Values estimated by a neural network for real and hypothetical materials (not simulated directly).

We ran ML-r2SCAN+rVV10 on MgO(100) on a TiB2(10-12) substrate (remark: this method failed a lab check) and found that its work of interfacial separation is 1.9 J/m2.